We used a machine-learned model to estimate what the named method would give for every value below; these are not calculations or measurements. Some random noise has been added.

Our ML-estimated HSE06 estimate of the binding energy (neutral defects, energy cost of separating the pair) for Pd on Ge's site next to interstitial Sc in zinc-blende SiGe (F-43m, an ordered alloy) is 2.2 eV.
Modelling aluminum at an interstitial site attached to a monovacancy with two Te substituted in its first shell in elemental silicon-I with ML-estimated HSE06, one finds that the trapping energy (energy released when the neutral cluster binds one more neutral interstitial) is about 3.4 eV.
Density functional theory with ML-estimated HSE06 puts the pair binding energy (neutral defects, positive if bound) for C on Ge's site next to Y on Ge's site in diamond-cubic Ge (Fd-3m) at about 1.73 eV.
If ML-estimated HSE06 is used for the Te3SbV cluster in diamond cubic Si (Fd$\bar{3}$m) (remark: all defects neutral), the resulting total binding energy is 9.84 eV.
The short answer is that the ML-estimated HSE06 pairing energy (neutral pair from neutral constituents, positive = bound) for a defect pair of vanadium substituting for germanium and lanthanum substituting for silicon in zincblende Si$_{0.5}$Ge$_{0.5}$ (ordered alloy) is about 3.5 eV.
Within ML-estimated HSE06, the total neutral-cluster binding energy for a vacancy with one Al and three In on neighbouring lattice sites in diamond cubic Si (Fd-3m) comes to 6.1 eV.
The binding energy of the complex (neutral pair from neutral constituents, positive = bound) that ML-estimated HSE06 assigns to a pair made of silver at a substitutional site and a hydrogen interstitial in diamond-cubic Ge (No. 227) is about 1.48 eV.
Our ML-estimated HSE06 estimate of the interstitial trapping energy for the defect in diamond-cubic Ge (Fd-3m) made by adding the Au_i defect to a vacancy with two Al on neighbouring lattice sites (remark: all defects neutral) is 4.44 eV.
Applied to the Y-Ru pair (Y_Si–Ru_Si) in zinc-blende SiGe (an ordered alloy), ML-estimated HSE06 gives the binding energy (positive if they attract) (between neutral defects) as 0.9 eV.
When a Be–Cu defect pair (Be_Si–Cu_Ge) in zinc-blende SiGe (ordered arrangement of the alloy atoms) is treated with ML-estimated HSE06, the association energy for neutral pair from neutral constituents (energy cost of separating the pair) is 0.4 eV.
Method: ML-estimated HSE06; property: interstitial detachment energy (cost of moving the added interstitial far from the cluster, all species neutral); structure: the SV complex in diamond cubic Si (Fd-3m) after capturing the sulfur interstitial; value: 5.3 eV.
ML-estimated HSE06 capture energy (drop in energy on adding one neutral interstitial to the neutral cluster) for the complex formed when one niobium atom in an interstitial position joins a vacancy whose nearest neighbours include one Sn in diamond-cubic Ge: about 2.98 eV.
